Output of a DFT surrogate for real and hypothetical materials (not calculations).

Calculations on CaTe [F-43m] with ML-r²SCAN yield an ε_s of 6.21.
With ML-r²SCAN, we obtain for Ba7La8Sc8Ti7O45 [P-31m] an ε_s of 56.2.